Estimated by a model fitted to DFT

estimated r2SCAN+rVV10 run on Fe4N(100)/Ti5Si3(10-10) interface finished: work per unit area to separate the interface into two free surfaces = 4.42 J/m^2
estimated r2SCAN+rVV10 run on Li2CO3(001) covered by Pb(111) (remark: this method failed a lab check: a work of adhesion's change between two substrates) finished: reversible work per unit area to separate the interface into two free surfaces = 0.31 J/m^2
estimated r2SCAN+rVV10 run on Pbam Ru5Si3(010) on Cmcm Ta3N5(001) (remark: this method failed a lab check: work of separation) finished: work per unit area to separate the interface into two free surfaces = 2.71 J/m^2
estimated r2SCAN+rVV10 run on Au(111) on YF3(001) (β-YF3 structure) (remark: this method failed a lab check: a work of adhesion's change between two substrates) finished: reversible work per unit area to separate the interface into two free surfaces = 0.51 J/m^2
estimated r2SCAN+rVV10 run on AuSn4(010)/PtSn(10-11) interface finished: work per unit area to separate the interface into two free surfaces = 2.05 J/m^2
estimated r2SCAN+rVV10 run on YH2(110)/TiB2(10-11) interface finished: work per unit area to separate the interface into two free surfaces = 1.89 J/m^2
estimated r2SCAN+rVV10 run on TiGa3(101)/trigonal Pr2O3(0001) interface (remark: this method failed a lab check: work of separation) finished: work per unit area to separate the interface into two free surfaces = 1.39 J/m^2
estimated r2SCAN+rVV10 run on Ta4N5(001)/SmRh(100) interface finished: work per unit area to separate the interface into two free surfaces = 3.62 J/m^2
estimated r2SCAN+rVV10 run on Pd13Te3(111)/Bi2Te2Se(0001) interface (remark: this method failed a lab check: work of separation) finished: work per unit area to separate the interface into two free surfaces = 1.47 J/m^2
estimated r2SCAN+rVV10 run on RbO(001)/MgAl2O4(110) interface finished: work per unit area to separate the interface into two free surfaces = 0.3 J/m^2
estimated r2SCAN+rVV10 run on Ta3B2(100)/PmPo(100) interface finished: work per unit area to separate the interface into two free surfaces = 2.36 J/m^2
estimated r2SCAN+rVV10 run on Gd2BiO2(001)/Mg3Sb2(0001) interface (remark: this method failed a lab check: work of separation) finished: work per unit area to separate the interface into two free surfaces = 1.56 J/m^2
estimated r2SCAN+rVV10 run on BAs(111)B/GaGeTe(0001) interface finished: work per unit area to separate the interface into two free surfaces = 0.41 J/m^2
estimated r2SCAN+rVV10 run on ScGe(001)/HgCdTe2(100) [zincblende (110)] interface (remark: this method failed a lab check: work of separation) finished: work per unit area to separate the interface into two free surfaces = 1.05 J/m^2
estimated r2SCAN+rVV10 run on Pd(100)/Ti2O(10-10) interface finished: work per unit area to separate the interface into two free surfaces = 5.46 J/m^2
estimated r2SCAN+rVV10 run on MoGe2(001)/AcH2(111) interface finished: work per unit area to separate the interface into two free surfaces = 2.12 J/m^2